Estimates, from a fitted model

Columns: ML-estimated highest phonon frequency [cm⁻¹]; ML-estimated atomic volume [Å³]
KZnCl3 | 316 26
GaClO | 770 18.5
Rb1.9K0.1SiF6 | 739 16.6
CsNaPdC2 (cesium sodium palladium carbide) | 1862 24
CuIr2S3.2Se0.8 [Fd-3m] | 388 17.4
SrAl2Cu2P4 (strontium aluminum copper phosphide) | 435 18.3
LiCu2O4 (lithium copper oxide) | 690 9.9
NaYTe2 (sodium yttrium telluride) | 171 31
CsReH3C2N3O4 | 3196 14.2
BP0.96In0.04 [F-43m] | 815 12.1
SiS4C2O8 | 1684 16.4
Ta4NiPb2CO15 | 1270 12.5
LiMg2O4 (lithium magnesium oxide) | 759 9.6
Ta2AuIn [P4/mmm] | 184 18.1
Y2V4S2O17 | 1189 12.7
CsTa(GeO3)3 | 990 16.1